B6 Be1 Cd2 O12 (P-3m1) (at 300 K) was studied in ML-DFT-r2SCAN, where its κL at 100 nm grain size equals 4.9 W m-1 K-1.
Within ML-r2SCAN+U, Al4 Co1 Fe3 O12 (P21) (at 300 K) is found to have a κL at 100 nm grain size of 7.3 W m-1 K-1.
Ca3 Hf2 Pu1 Se18 Y6 (R-3m) (at 300 K) was studied in ML-DFT-r2SCAN, where its κL at 100 nm grain size equals 1.55 W m-1 K-1.
CaRuO(BO3) (Pnma) (at 300 K) was studied in ML-r2SCAN+U, where its κL at 100 nm grain size equals 5.2 W m-1 K-1.
Within ML-r2SCAN+U, InAlCr2O6 (R3) (at 300 K) is found to have a κL at 100 nm grain size of 7.8 W m-1 K-1.
Ba1 Na2 O12 P4 (C2/m) (at 300 K) was studied in ML-DFT-r2SCAN, where its κL at 100 nm grain size equals 1.21 W m-1 K-1.
Within ML-DFT-r2SCAN, N2 W1 (P63/mmc) (at 300 K) is found to have a κL at 100 nm grain size of 52 W m-1 K-1.
Cs3 K2 Rb3 Se4 (I-4) (at 300 K) was studied in ML-r2SCAN+rVV10, where its κL at 100 nm grain size equals 0.45 W m-1 K-1.
I1 O6 Pd1 Sr1 (C2) (at 300 K) was studied in ML-DFT-r2SCAN, where its κL at 100 nm grain size equals 3.64 W m-1 K-1.
Within ML-DFT-r2SCAN, Tl2Mo(IO3)6 (R-3) (at 300 K) is found to have a κL at 100 nm grain size of 0.77 W m-1 K-1.
Within ML-DFT-r2SCAN, Ge1 O4 Pt1 (I41md) (at 300 K) is found to have a κL at 100 nm grain size of 14.8 W m-1 K-1.
Ti3O3N2 (Cm) (at 300 K) was studied in ML-DFT-r2SCAN, where its κL at 100 nm grain size equals 5.7 W m-1 K-1.
Within ML-r2SCAN+rVV10, Cr2 Po2 S6 Se5 Zr2 (C2/m) (at 300 K) is found to have a κL at 100 nm grain size of 2.55 W m-1 K-1.
Nb2 S5 (P321) (at 300 K) was studied in ML-DFT-r2SCAN, where its κL at 100 nm grain size equals 2.53 W m-1 K-1.
O7 Si2 Sr1 Zn2 (Cmcm) (at 300 K) was studied in ML-DFT-r2SCAN, where its κL at 100 nm grain size equals 1.98 W m-1 K-1.
Within ML-DFT-r2SCAN, Al1 B1 Se3 (Cc) (at 300 K) is found to have a κL at 100 nm grain size of 4.22 W m-1 K-1.
CaAg2MgF8 (P-1) (at 300 K) was studied in ML-DFT-r2SCAN, where its κL at 100 nm grain size equals 1.66 W m-1 K-1.
Fe1 I6 Ir1 (P-31c) (at 300 K) was studied in ML-r2SCAN+U+rVV10, where its κL at 100 nm grain size equals 1.20 W m-1 K-1.
Within ML-r2SCAN+rVV10, Ba6Te5S (C2/m) (at 300 K) is found to have a κL at 100 nm grain size of 2.35 W m-1 K-1.
Cs2 Cu1 Nb1 S4 (Fddd) (at 300 K) was studied in ML-r2SCAN+rVV10, where its κL at 100 nm grain size equals 0.83 W m-1 K-1.
ZnYON (Pca21) (at 300 K) was studied in ML-DFT-r2SCAN, where its κL at 100 nm grain size equals 5.3 W m-1 K-1.
Within ML-r2SCAN+U, Fe1 Lu2 O8 Pu1 (Cmmm) (at 300 K) is found to have a κL at 100 nm grain size of 4.8 W m-1 K-1.
Within ML-DFT-r2SCAN, Cu7 Hf3 Mg18 Na3 S29 (R3) (at 300 K) is found to have a κL at 100 nm grain size of 0.98 W m-1 K-1.
Within ML-DFT-r2SCAN, ZnLu2O4 (Fd-3m) (at 300 K) is found to have a κL at 100 nm grain size of 5.2 W m-1 K-1.
EuCdAsF (P4/nmm) (at 300 K) was studied in ML-DFT-r2SCAN, where its κL at 100 nm grain size equals 1.77 W m-1 K-1.
MnGeSO6 (P-31c) (at 300 K) was studied in ML-r2SCAN+U, where its κL at 100 nm grain size equals 7.0 W m-1 K-1.
Ca2 Cu2 S3 (P63/mmc) (at 300 K) was studied in ML-DFT-r2SCAN, where its κL at 100 nm grain size equals 1.99 W m-1 K-1.
Within ML-DFT-r2SCAN, Ag3 Ge3 Ir3 K2 Pt1 S14 (P-3) (at 300 K) is found to have a κL at 100 nm grain size of 0.99 W m-1 K-1.
Within ML-DFT-r2SCAN, KLiMgTe2 (P3m1) (at 300 K) is found to have a κL at 100 nm grain size of 1.85 W m-1 K-1.
Within ML-r2SCAN+rVV10, Ga2 Se4 Te1 (I4/m) (at 300 K) is found to have a κL at 100 nm grain size of 2.89 W m-1 K-1.
Co1 Ge2 O6 Sr1 (P-1) (at 300 K) was studied in ML-r2SCAN+U, where its κL at 100 nm grain size equals 3.18 W m-1 K-1.
As9 In15 Sb3 Se12 Y5 (P21/c) (at 300 K) was studied in ML-DFT-r2SCAN, where its κL at 100 nm grain size equals 1.16 W m-1 K-1.